Surrogate-model predictions

Crystal  Space group  System  Theory  Remark  Result
theta-aluminum(III) oxide  C2/m, no. 12  complex of an iron dopant on an aluminum site and a silicon dopant on an aluminum site  ML-predicted DFT-HSE06  -  binding energy E$_{b}$ (positive if bound) for neutral defects 2.95 eV
carborundum (SiC)  P6$_{3}$mc, no. 186  migration of the Cl$_{Si}$–V$_{Si}$ pair, 4H, singly negative  ML-predicted DFT-r2SCAN  -  migration barrier 4.89 eV
monoclinic hafnium(IV) oxide  -  complex of a scandium dopant on a hafnium site and an interstitial nitrogen atom  ML-DFT-HSE06  -  binding energy E$_{b}$ (positive if bound) for Sc$_{Hf}$′ + N$_{i}^{•••}$ -> (Sc$_{Hf}$–N$_{i}$)$^{••}$ 1.4 eV
wurtzite gallium mononitride  -  complex of a nickel dopant on a gallium site and a sulfur dopant on a nitrogen site  estimated DFT-HSE06  shallow levels aren't counted  ε(0/+) − E$_{v}$ 0.45 eV
diamond cubic elemental silicon  Fd$\bar{3}$m, no. 227  complex of an interstitial nickel atom and an interstitial vanadium atom  ML-DFT-HSE06  -  binding energy E$_{b}$ (positive if bound) for Fermi level at the conduction band minimum 0.42 eV
m-zirconium(IV) oxide  -  complex of a molybdenum dopant on a zirconium site and a silicon dopant on a zirconium site  surrogate DFT-HSE06  -  binding energy E$_{b}$ (positive if bound) for Fermi level at the conduction band minimum -0.28 eV
HfZrO4  Pc  Sc on Hf's site next to a vacancy of Hf, an ordered alloy  ML-predicted DFT-HSE06  -  binding energy E$_{b}$ (positive if bound) for Sc$_{Hf}$′ + V$_{Hf}$′′ -> (Sc$_{Hf}$–V$_{Hf}$)′′′ -0.01 eV
α-quartz SiO2  P3221  Br on O's site next to P on Si's site  ML-estimated DFT-HSE06  shallow levels aren't counted  ε(0/2+) − E$_{v}$ 3.66 eV
indium gallium zinc oxide (InGaZnO$_{4}$)  P2/m, no. 10  complex of a fluorine dopant on an oxygen site and a tellurium dopant on an oxygen site, ordered alloy structure  ML-predicted DFT-HSE06  shallow levels aren't counted  ε(+/3+) − E$_{v}$ 0.83 eV